Compound & Method & Remark & Young's modulus E [GPa] \\
\hline
NbSiCaO$_x$ glass (Nb:Si:Ca = 51:30:19) & ML-r2SCAN+rVV10 & a learned potential made the glass & 66 \\
melt-quenched amorphous Al0.42Hf0.35Te0.23O1.79 & ML-r2SCAN+rVV10 & a learned potential made the glass & 111 \\
HfYZrO$_x$ glass (Hf:Y:Zr = 47:32:21) & ML-r2SCAN+rVV10 & a learned potential made the glass & 136 \\
GaAgSe glass (atomic ratio Ga:Ag:Se = 10:10:80) & ML-r2SCAN+rVV10 & a learned potential made the glass & 21.1 \\
amorphous Hf57Mo43 at 1.526 g/cm³ & ML-r2SCAN+rVV10 & a learned potential made the glass & 86 \\
InSnWO$_x$ glass (In:Sn:W = 53:26:21) & ML-r2SCAN+rVV10 & a learned potential made the glass & 96 \\
non-crystalline Ni–Fe–Ti–B (57 at.% Ni, 21 at.% Fe, 10 at.% Ti and 12 at.% B) & ML-r2SCAN meta-GGA & a learned potential made the glass; the modulus is about 15% above a fully relaxed glass's & 135 \\
SnHfInZnO$_x$ glass (Sn:Hf:In:Zn = 36:29:25:10) & ML-r2SCAN+rVV10 & a learned potential made the glass & 125 \\
non-crystalline W–Zr (63 at.% W and 37 at.% Zr) & ML-r2SCAN meta-GGA & a learned potential made the glass; the modulus is about 15% above a fully relaxed glass's & 130 \\
In–Si–Te glass (6 at.% In, 25 at.% Si and 69 at.% Te) & ML-r2SCAN+rVV10 & a learned potential made the glass & 18.0 \\
silicon zirconium hafnium oxide glass (Si$_{0.82}$Zr$_{0.13}$Hf$_{0.05}$O$_2$) & ML-r2SCAN+rVV10 & a learned potential made the glass & 67 \\
Nb–Ge–Sb–S glass (8 at.% Nb, 16 at.% Ge, 59 at.% Sb and 17 at.% S) & ML-r2SCAN+rVV10 & a learned potential made the glass & 37.2 \\
amorphous Ge65N29H6 at 2.266 g/cm³ & ML-r2SCAN+rVV10 & a learned potential made the glass & 105 \\
Si-Ti-La-O-N glass (cation ratio Si:Ti:La = 72:24:4, N/(N+O) = 0.21) & ML-r2SCAN+rVV10 & a learned potential made the glass & 99 \\
NiN glass (atomic ratio Ni:N = 70:30, mass density 2.700 g cm⁻³) & ML-r2SCAN+rVV10 & a learned potential made the glass & 191 \\
W–Fe–N glass (59 at.% W, 21 at.% Fe and 20 at.% N) & ML-r2SCAN meta-GGA & a learned potential made the glass; the modulus is about 15% above a fully relaxed glass's & 211 \\
amorphous N42C28Si25H5 at 2.848 g/cm³ & ML-r2SCAN+rVV10 & a learned potential made the glass & 252 \\
NbAlO$_x$ glass (Nb:Al = 54:46) & ML-r2SCAN+rVV10 & a learned potential made the glass & 97 \\
ZnAlGaO$_x$ glass (Zn:Al:Ga = 70:16:14) & ML-r2SCAN+rVV10 & a learned potential made the glass & 95 \\
Ta-O-N glass (N/(N+O) = 0.14) & ML-r2SCAN+rVV10 & a learned potential made the glass & 108 \\
Si–Te–Se glass (5 at.% Si, 55 at.% Te and 40 at.% Se) & ML-r2SCAN+rVV10 & a learned potential made the glass & 16.6 \\
amorphous C47Ta44H9 at 2.418 g/cm³ & ML-r2SCAN+rVV10 & a learned potential made the glass & 261 \\
As–Sb–Se glass (22 at.% As, 25 at.% Sb and 53 at.% Se) & ML-r2SCAN+rVV10 & a learned potential made the glass & 18.0 \\
Ba–Si–Te glass (32 at.% Ba, 37 at.% Si and 31 at.% Te) & ML-r2SCAN+rVV10 & a learned potential made the glass & 29.5 \\
HfZrLaO$_x$ glass (Hf:Zr:La = 55:34:11) & ML-r2SCAN+rVV10 & a learned potential made the glass & 135 \\
ZrTaHfO$_x$ glass (Zr:Ta:Hf = 42:34:24) & ML-r2SCAN+rVV10 & a learned potential made the glass & 124 \\
Sb–Se–S glass (46 at.% Sb, 37 at.% Se and 17 at.% S) & ML-r2SCAN+rVV10 & a learned potential made the glass & 20.3 \\
HfAlSiO$_x$ glass (Hf:Al:Si = 71:19:10) & ML-r2SCAN+rVV10 & a learned potential made the glass & 143 \\
SiCaPO$_x$ glass (Si:Ca:P = 73:20:7) & ML-r2SCAN+rVV10 & a learned potential made the glass & 63 \\
In–Si–Te glass (19 at.% In, 61 at.% Si and 20 at.% Te) & ML-r2SCAN+rVV10 & a learned potential made the glass & 59 \\
Ge–As–Sb–Te glass (22 at.% Ge, 35 at.% As, 21 at.% Sb and 22 at.% Te) & ML-r2SCAN+rVV10 & a learned potential made the glass & 31.9 \\
AlYTiO$_x$ glass (Al:Y:Ti = 72:14:14) & ML-r2SCAN+rVV10 & a learned potential made the glass & 143 \\